Estimated by a model fitted to DFT

* Al3Sc (111) on ZnWO4 (010): ML-estimated r²SCAN+rVV10 (remark: this method failed a lab check: a work of adhesion's change between two substrates) work of separation 1.28 J/m²
* ScNi2 (100) (Fd-3m) with a RuAl (100) (Pm-3m) overlayer: ML-estimated r²SCAN+rVV10 work of separation 4.88 J/m²
* InOF (101) (Fddd) with an Y5Si3 (10-10) (P6_3/mcm) overlayer: ML-estimated r²SCAN+rVV10 (remark: this method failed a lab check: work of separation) work of separation 3.29 J/m²
* Au (111) (Fm-3m) with a Ti2C (111) (Fd-3m) overlayer: ML-estimated r²SCAN+rVV10 work of separation 4.22 J/m²
* SrAgP (0001) (P6_3/mmc) with a Cu2CdSiSe4 (010) (Pmn2_1) overlayer: ML-estimated r²SCAN+rVV10 work of separation 0.73 J/m²
* BiVO4 (11-1) (C2/c) with a Ti3AlC2 (0001) (P6_3/mmc) overlayer: ML-estimated r²SCAN+rVV10 (remark: this method failed a lab check: work of separation) work of separation 3.5 J/m²
* Ni2B (101) (I4/mcm) with an AuSn4 (010) (Ccce) overlayer: ML-estimated r²SCAN+rVV10 work of separation 2.6 J/m²
* Ir2Si (001) (Pnma) with a Fe (100) (Im-3m) overlayer: ML-estimated r²SCAN+rVV10 work of separation 3.78 J/m²
* Pm-3m ThRh3(100) on Fm-3m SrTe(100): ML-estimated r²SCAN+rVV10 (remark: this method failed a lab check: work of separation) work of separation 1.75 J/m²
* I4/mmm Pt2Si(100) on P21/m Nb2Se3(10-1): ML-estimated r²SCAN+rVV10 work of separation 0.95 J/m²
* PbF2 (111) (Fm-3m) with an YIr2 (111) (Fd-3m) overlayer: ML-estimated r²SCAN+rVV10 (remark: this method failed a lab check: work of separation) work of separation 1.8 J/m²
* P63/mmc Hf2S(10-12) on R-3m Th3N4(0001): ML-estimated r²SCAN+rVV10 (remark: this method failed a lab check: work of separation) work of separation 2.42 J/m²